Rough figures, taken from calculations and perturbed at random

zinc-blende InP in F-43m, complex of C replacing a P atom and S replacing a P atom by approximate HSE06 => complex binding energy, C_P(-1) + S_P(+1) → C_P–S_P(0) -0.23 eV
rutile SnO2, Nb on Sn's site next to a vacancy of O by approximate HSE06 (remark: at or just beyond a band edge in HSE06) => thermodynamic +1/0 level above the valence band 3.04 eV
HfZrO4 in Pc, complex of Ta in place of one Hf atom and an extra, interstitial O atom, an ordered alloy by approximate HSE06 => equilibrium binding energy at mid-gap 0.43 eV
4H-SiC in P63mc, nearest-neighbour pair of a single F atom replacing C and Be occupying one Si site by approximate HSE06 => binding energy for Be_Si(-2) + F_C(+1) → Be_Si–F_C(-1) 2.77 eV
2H-AlN, single Be atom replacing Al as a nearest neighbour of Li occupying one Al site by approximate HSE06 => ε(-2/-3) measured down from the conduction band edge 2.78 eV
beta-Ga2O3, O at an interstitial site immediately neighbouring F on the O sublattice by approximate HSE06 (remark: F_O–O_i(0) has rearranged away from the named sites) => binding energy (positive if they attract) (between neutral defects) 1.55 eV
cubic In2O3, nearest-neighbour pair of substitutional C on the O site and W on the In sublattice by approximate HSE06 (remark: the host may rearrange around C_O–W_In(+8); C_O–W_In(+8) may not be converged; C_O–W_In(+7) has rearranged away from the named sites; the host may rearrange around C_O–W_In(+7); C_O–W_In(+7) may not be converged; a level of C_O–W_In may be missing) => (+8/+7) level measured from the valence band maximum 0.56 eV
alpha-Al2O3, Mg substituting for Al and an empty Al lattice site side by side by approximate HSE06 (remark: Mg_Al–v_Al(0) can rearrange into a lower defect; Mg_Al–v_Al can rearrange into a lower defect; the host may rearrange around v_Al(+1); v_Al can rearrange into a lower defect) => binding energy for Mg_Al(-1) + v_Al(+1) → Mg_Al–v_Al(0) 0.57 eV